Rough figures, taken from calculations and perturbed at random

We ran approximate HSE06 on Y_Hf–N_O in HfO2 (Pca2_1) and found that its binding energy (positive if they attract) (N_O(+1) + Y_Hf(-1) → N_O–Y_Hf(0)) is 0.54 eV.